compound, symmetry, case, theory, remark, result
LiHSeO3, "P212121, #19", -, ML-r²SCAN, without LO-TO splitting, highest Γ-point phonon frequency 3059 cm⁻¹
InAl7N8, "Cm, #8", Vac_{N}, ML-HSE, further charges may be stable, (1-/0) defect level above the top of the valence band 4.3 eV